# Predictions of a model fitted to DFT for known or invented materials

According to ML-r²SCAN with HSE06 band edges, a Mg atom occupying an Al lattice site in ordered Ga₀.₂₅Al₀.₇₅N [Pm, no. 6] (remark: further charges may be stable) has a transition level above valence band (0/-1) of 0.84 eV. At the ML-DFT-HSE06 level, a Sb vacancy in SnSb₂Te₄ [R3m, no. 160] (remark: further charges may be stable) shows a transition level above valence band (0/-1) of 0.00 eV.